Machine-learning estimates, not calculations

We ran surrogate hybrid DFT (HSE06) on a nearest-neighbor Ti_Al–Ga_O pair in corundum (Al₂O₃) and found that its E_bind for Ga_O³⁺ + Ti_Al⁺ ⇌ (Ga_O–Ti_Al)⁴⁺ (energy released on pairing) is -0.62 eV.

We ran surrogate hybrid DFT (HSE06) on a nearest-neighbor Oᵢ–Nᵢ pair in Ge and found that its E_bind for Nᵢ⁺ + Oᵢ⁰ ⇌ (Nᵢ–Oᵢ)⁺ (energy released on pairing) is 1.35 eV.